Surrogate-model predictions

| formula | theory | remark | work of separation [J/m²] |
|---|---|---|---|
| nickel monoaluminide (110) on sodium chloride (100) | estimated r2SCAN+rVV10 | this method failed a lab check: work of separation | 0.29 |
| palladium(111) on cobalt digermanide (111) | estimated r2SCAN+rVV10 | - | 3.29 |